Estimated by a model fitted to DFT

formula  space group  system  functional  result
4H-SiC  -  H interstitial beside Sr on the C site  surrogate HSE06  binding energy for Sr_C(0) + H_i(+1) → Sr_C–H_i(+1) 1.98 eV
monoclinic HfO2  P21/c  nearest-neighbor pair of a vacancy on the O site and substitutional Te on the O sublattice  ML-HSE06  pair binding energy for a Fermi level at the conduction band's bottom 1.24 eV
rock-salt MgO  -  first-neighbour pair formed by substitutional As on the O site and the Sc-on-Mg substitution  estimated HSE06  fixed-charge binding energy for As_O(+2) + Sc_Mg(+1) → As_O–Sc_Mg(+3) -0.7 eV
crystalline InGaZnO4, with Ga and Zn ordered in rows  -  Ca_Zn substitutional defect next to B occupying one In site  ML-predicted HSE06  binding energy of the 0 complex 0.4 eV
θ-Al2O3  C2/m  N substituting for O paired with one Ni atom in an interstitial position at nearest-neighbour distance  estimated HSE06  binding energy for all-neutral constituents 2.38 eV
silicon  -  interstitial Li next to interstitial Ni  ML-predicted HSE06  defect-pair binding energy for Li_i(+1) + Ni_i(0) → Li_i–Ni_i(+1) 0.08 eV
tetragonal SnO  -  nearest-neighbor pair of potassium on the tin site and aluminum replacing a tin atom  surrogate HSE06  charge-conserving binding energy for Al_Sn(-1) + K_Sn(-1) → Al_Sn–K_Sn(-2) -0.01 eV
zincite (ZnO)  -  nearest-neighbour configuration of the Hf-on-Zn substitution and the O vacancy  ML-predicted HSE06  binding energy (positive if they attract) (Hf_Zn(+2) + v_O(+2) → Hf_Zn–v_O(+4)) -1.88 eV